# Properties predicted by machine learning for real and hypothetical materials (not first-principles results)

Task: estimate the ML-r2SCAN with HSE06's shift result for amorphous As44Se29Te27 (remark: a learned potential made the glass; this method failed a lab check).
Answer: predicted E_g (Tauc) 1.0 eV

Q: What does ML-r2SCAN+rVV10 give for amorphous Hf-Ti-O (cation ratio Hf:Ti = 97:3) (remark: a learned potential made the glass)?
A: The ΔE_form is -3.7 eV atom⁻¹.

Task: estimate the ML-r2SCAN+rVV10 result for LiBe2GaSe4 (space group Pc).
Answer: hole effective mass m_p* 0.7 mₑ

Task: estimate the ML-r2SCAN+rVV10 result for La3Zn3CuSb2O13(1-10) (space group P-1).
Answer: ionisation energy 4.5 eV